Approximate values from a learned model for materials that may not exist:

tetragonal Cu2CrO4 [I41/amd] by ML-r2SCAN+U → shear modulus 33.7 GPa
Mg3Ca(O2)4 [I4/mcm], (001) surface by ML-r²SCAN → surface energy 0.81 J/m²